Machine-learning estimates, not calculations

Task: estimate the ML-predicted HSE06 result for Y migration by the vacancy mechanism in SnO2 [P42/mnm] (rutile, on Sn's site, paired with a vacancy of Sn, charge -5).
Answer: migration barrier 2.65 eV

Q: What does ML-r2SCAN give for vacancy-mediated As diffusion on the Si sublattice in hexagonal CSi [P6$_{3}$mc] (4H, singly negative)?
A: The migration barrier is 3.87 eV.

Q: What does estimated HSE06 give for Zn migration by the interstitial mechanism in Cu2O [Pn-3m] (cuprite, charge +2)?
A: The migration barrier is 0.34 eV.

Task: estimate the surrogate r2SCAN result for interstitial vanadium diffusion in tetragonal HfO$_{4}$Si [I4$_{1}$/amd] (zircon-type, net charge +5).
Answer: migration barrier 1.05 eV

Task: estimate the ML-estimated HSE06 result for Ta migration by the interstitial mechanism in AlAs [F-43m] (zinc-blende, charge +3).
Answer: migration barrier 1.9 eV

Q: What does ML-predicted r2SCAN give for $\mathrm{Co_{i}}$ migration in orthorhombic HfO$_{2}$ [Pca2$_{1}$] (polar orthorhombic, singly positive)?
A: The migration barrier is 1.95 eV.

Q: What does ML-predicted HSE06 give for vacancy-mediated Zr diffusion on the C sublattice in cubic C [Fd-3m] (diamond-cubic, net charge 0)?
A: The migration barrier is 9.47 eV.

Q: What does ML-predicted r2SCAN give for $\mathrm{Zn_{i}}$ migration in monoclinic O$_{2}$Zr [P2$_{1}$/c] (monoclinic, net charge 0)?
A: The migration barrier is 2.2 eV.

Task: estimate the surrogate HSE06 result for $\mathrm{C_{i}}$ migration in Si (doubly negative).
Answer: migration barrier 0.74 eV

Task: estimate the estimated r2SCAN result for $\mathrm{Hf_{i}}$ migration in TeZn (net charge +4).
Answer: migration barrier 1.59 eV

Task: estimate the ML-predicted r2SCAN result for $\mathrm{Au_{i}}$ migration in hexagonal BeO [P6$_{3}$mc] (wurtzite, net charge 0).
Answer: migration barrier 0.94 eV

Q: What does surrogate HSE06 give for $\mathrm{Pt_{i}}$ migration in hexagonal MoS$_{2}$ [P6$_{3}$/mmc] (bulk 2H, singly positive)?
A: The migration barrier is 0.92 eV.

Task: estimate the surrogate r2SCAN result for $\mathrm{K_{i}}$ migration in InP (singly positive).
Answer: migration barrier 1.17 eV

Q: What does estimated HSE06 give for $\mathrm{Be_{i}}$ migration in tetragonal GeO$_{2}$ [P4$_{2}$/mnm] (rutile, doubly positive)?
A: The migration barrier is 0.73 eV.

Task: estimate the surrogate r2SCAN result for Be migration by the interstitial mechanism in LaAlO3 [R-3c] (rhombohedral, charge +2).
Answer: migration barrier 1.43 eV

Q: What does ML-predicted HSE06 give for Cr migration by the interstitial mechanism in Al2O3 [R-3c] (corundum, charge +1)?
A: The migration barrier is 3.2 eV.

Task: estimate the surrogate HSE06 result for As migration by the interstitial mechanism in TiO2 [I41/amd] (anatase, charge +3).
Answer: migration barrier 1.42 eV

Task: estimate the ML-predicted r2SCAN result for $\mathrm{W_{i}}$ migration in cubic Al$_{5}$O$_{12}$Y$_{3}$ [Ia-3d] (garnet, net charge 0).
Answer: migration barrier 1.13 eV

Task: estimate the ML-r2SCAN result for vacancy-mediated Y diffusion on the B sublattice in cubic AsB [F-43m] (zinc-blende, triply negative).
Answer: migration barrier 3.76 eV

Task: estimate the surrogate r2SCAN result for vacancy-mediated W diffusion on the Ga sublattice in GaP (net charge 0).
Answer: migration barrier 2.43 eV

Q: What does ML-predicted HSE06 give for $\mathrm{Br_{i}}$ migration in rhombohedral LiO$_{3}$Ta [R3c] (rhombohedral, singly negative)?
A: The migration barrier is 1.24 eV.

Task: estimate the ML-HSE06 result for La migration by the interstitial mechanism in CaF2 [Fm-3m] (fluorite-type, charge +3).
Answer: migration barrier 3.03 eV

Q: What does estimated r2SCAN give for $\mathrm{Cu_{i}}$ migration in hexagonal Se$_{2}$W [P6$_{3}$/mmc] (bulk 2H, singly positive)?
A: The migration barrier is 0.54 eV.

Q: What does surrogate r2SCAN give for vacancy-mediated Ni diffusion on the Co sublattice in cubic CoSi$_{2}$ [Fm-3m] (fluorite-type)?
A: The migration barrier is 2.57 eV.